Surrogate-model predictions for materials that may not exist (not calculations).

ML MoSe$_{2}$ in contact with NiSi$_{2}$(110) by ML-r²SCAN+rVV10 -> unrelaxed work of adhesion 0.37 J m⁻²